Estimated by a model fitted to DFT

monoclinic ZrO₂ (P2₁/c), zirconium-site zinc next to an interstitial hydrogen atom | ML-HSE (remark: shallow levels aren't counted) | transition level above valence band (-1/-3) 4.59 eV
wurtzite AlN, aluminum-site phosphorus next to a vacant aluminum site | estimated HSE (remark: shallow levels aren't counted) | transition level above valence band (+2/+1) 0.75 eV
θ-Al2O3 (C2/m), Cu on Al's site next to Ta on Al's site | ML-HSE (remark: shallow levels aren't counted) | transition level above valence band (0/-1) 5.07 eV
C (Fd-3m), magnesium on a lattice site next to yttrium on a lattice site | ML-predicted HSE (remark: shallow levels aren't counted) | transition level above valence band (+2/+1) 0.2 eV
diamond cubic Si (Fd-3m), interstitial Cu next to interstitial Cu | ML-predicted HSE (remark: shallow levels aren't counted) | transition level above valence band (+1/0) 0.67 eV
baddeleyite-type HfO₂, hafnium-site barium next to an interstitial nitrogen atom | ML-estimated HSE (remark: shallow levels aren't counted) | transition level above valence band (+1/0) 1.65 eV
zinc-blende GaAs (F-43m), Si on Ga's site next to interstitial C | surrogate HSE (remark: shallow levels aren't counted) | transition level above valence band (+1/0) 0.68 eV
HfZrO₄ (Pc), zirconium-site manganese next to a vacant oxygen site, ordered alloy | ML-predicted HSE (remark: shallow levels aren't counted) | transition level above valence band (+2/+1) 1.42 eV
ZrSiO₄ (I4₁/amd), oxygen-site nitrogen next to oxygen-site nitrogen | ML-estimated HSE (remark: shallow levels aren't counted) | transition level above valence band (+2/+1) 2.29 eV
3C-SiC (F-43m), silicon-site germanium next to a vacant carbon site | surrogate HSE (remark: shallow levels aren't counted) | transition level above valence band (+2/+1) 1.7 eV
quartz (SiO₂) (P3₂21), oxygen-site phosphorus next to oxygen-site sulfur | surrogate HSE (remark: shallow levels aren't counted) | transition level above valence band (+1/0) 3.67 eV
cubic Sc₂O₃, oxygen-site sulfur next to an interstitial carbon atom | estimated HSE (remark: shallow levels aren't counted) | transition level above valence band (+6/+4) 0.81 eV